Surrogate-model predictions

monoclinic ZrO2 (P2_1/c, No. 14), iodine–fluorine defect pair (I_O–F_O)
functional: surrogate HSE06
binding energy (positive if they attract) (F_O(+1) + I_O(+1) → F_O–I_O(+2)): 0.14 eV

corundum (Al2O3), chromium–yttrium defect pair (Cr_i–Y_Al)
functional: ML-estimated HSE06
remark: shallow levels aren't counted
transition level above valence band (+1/0): 5.19 eV